Approximate values from a learned model for known or invented materials:

When non-crystalline Al₀.₇Si₀.₂₃Y₀.₀₇O₁.₆₁₅ is calculated with ML-r²SCAN+rVV10 (remark: a learned potential made the glass), the energy of formation is -3.20 eV per atom.